# Output of a DFT surrogate for materials that may not exist

ML-r2SCAN+rVV10 with HSE06 band edges run on diamond-type C (111)/CuPd (110) interface finished: ΦBn = 3.86 eV